Machine-learning estimates, not calculations

{"compound": "P42/mnm RuO2(100) on Pnnm RuSb2(110)", "method": "ML-r²SCAN+rVV10", "remark": "this method failed a lab check: work of separation", "work of interfacial separation [J/m²]": 1.9}
{"compound": "cubic La2O3(110)/NdScO3(100) interface", "method": "ML-r²SCAN+rVV10", "work of interfacial separation [J/m²]": 1.55}
{"compound": "Nb5Ge3(110)/cubic ZrO2(110) interface", "method": "ML-r²SCAN+rVV10", "remark": "this method failed a lab check: work of separation", "work of interfacial separation [J/m²]": 2.32}
{"compound": "Rh(110)/ScNi2(110) interface", "method": "ML-r²SCAN+rVV10", "work of interfacial separation [J/m²]": 5.32}
{"compound": "Ti(0001)/Ag2BaSnSe4(001) interface", "method": "ML-r²SCAN+rVV10", "remark": "this method failed a lab check: work of separation", "work of interfacial separation [J/m²]": 2.65}
{"compound": "YPd3(110)/AlAs(110) interface", "method": "ML-r²SCAN+rVV10", "remark": "this method failed a lab check: work of separation", "work of interfacial separation [J/m²]": 2.36}
{"compound": "CuMnAs(001)/Ba3As2O8(01-12) interface", "method": "ML-r²SCAN+rVV10", "remark": "this method failed a lab check: work of separation", "work of interfacial separation [J/m²]": 0.82}
{"compound": "Ba(110) coating on LaInO3(100) (orthorhombic perovskite type)", "method": "ML-r²SCAN+rVV10", "remark": "this method failed a lab check: a work of adhesion's change between two substrates", "work of separation (WoS) [J/m²]": 1.84}
{"compound": "La2O2S(0001)/Li3N(10-10) interface", "method": "ML-r²SCAN+rVV10", "work of interfacial separation [J/m²]": 0.98}
{"compound": "PdGa(110)/cubic SrZrO3(100) interface", "method": "ML-r²SCAN+rVV10", "remark": "this method failed a lab check: work of separation", "work of interfacial separation [J/m²]": 1.3}
{"compound": "NbAu2(10-11)/Pd4Se(001) interface", "method": "ML-r²SCAN+rVV10", "work of interfacial separation [J/m²]": 3.45}
{"compound": "CoGe2(110)/PrCd(111) interface", "method": "ML-r²SCAN+rVV10", "work of interfacial separation [J/m²]": 2.88}